* Zr₄GeC₂Bi (P6̄m2, no. 187): ML-DFT-r2SCAN solar-weighted absorptance of an optically thick sample 42.9 %
* Mn₄ZrLaGe₄ (P1̄, no. 2): ML-DFT-r2SCAN solar-weighted absorptance of an optically thick sample 49.2 %
* La4GaSe3 (Pm-3m): ML-r2SCAN+rVV10 solar-weighted absorptance of an optically thick sample 55.7 %
* Sc2Ta2AlN5 (R3m): ML-DFT-r2SCAN solar-weighted absorptance of an optically thick sample 52.7 %
* IrWNb₁₄ (Cmmm, no. 65): ML-DFT-r2SCAN solar-weighted absorptance of an optically thick sample 31.0 %
* Al₃Rh₄Y (R3̄m, no. 166): ML-DFT-r2SCAN solar-weighted absorptance of an optically thick sample 45.6 %
* Sn₂Ir₂Ba (P2₁/c, no. 14): ML-DFT-r2SCAN solar-weighted absorptance of an optically thick sample 49.3 %
* PtNi₃Hf₄ (Pmm2, no. 25): ML-DFT-r2SCAN solar-weighted absorptance of an optically thick sample 41.4 %
* Rh₁₄Pt₇Sn₅Ce₃ (P3₁21, no. 152): ML-DFT-r2SCAN solar-weighted absorptance of an optically thick sample 37.1 %
* Al₂ErIn₃ (P3̄m1, no. 164): ML-DFT-r2SCAN solar-weighted absorptance of an optically thick sample 24.3 %
* Ga₂LaCaSrB₄ (P3m1, no. 156): ML-DFT-r2SCAN solar-weighted absorptance of an optically thick sample 52.5 %
* PbInTi₂ (P4/mmm, no. 123): ML-DFT-r2SCAN solar-weighted absorptance of an optically thick sample 46.4 %
* Ba2ZnCoGe3Ir2 (P-42m): ML-DFT-r2SCAN solar-weighted absorptance of an optically thick sample 50.0 %
* YAuAl5 (P4/mmm): ML-DFT-r2SCAN solar-weighted absorptance of an optically thick sample 39.1 %
* Sc2RhGa2 (C2/m): ML-DFT-r2SCAN solar-weighted absorptance of an optically thick sample 42.6 %
* Mg₄Ba (I4/m, no. 87): ML-DFT-r2SCAN solar-weighted absorptance of an optically thick sample 27.5 %
* NiV₆Se₂ (P6̄2m, no. 189): ML-DFT-r2SCAN solar-weighted absorptance of an optically thick sample 39.2 %
* PtGe₈ (I4/mmm, no. 139): ML-DFT-r2SCAN solar-weighted absorptance of an optically thick sample 37.2 %
* Rh4InGa3 (Imm2): ML-DFT-r2SCAN solar-weighted absorptance of an optically thick sample 45.1 %
* Ta₁₄Se₅ (Pnma, no. 62): ML-DFT-r2SCAN solar-weighted absorptance of an optically thick sample 43.9 %
* Ni₇Co₂Cd₃Ho₂Li (P4/mmm, no. 123): ML-DFT-r2SCAN solar-weighted absorptance of an optically thick sample 36.4 %
* Sr2Ni2Al (C2/c): ML-DFT-r2SCAN solar-weighted absorptance of an optically thick sample 39.7 %
* AuRhPd₄Cu₄Ga₄ (Pm, no. 6): ML-DFT-r2SCAN solar-weighted absorptance of an optically thick sample 35.4 %
* Ca4PdAu (P4/mmm): ML-DFT-r2SCAN solar-weighted absorptance of an optically thick sample 33.7 %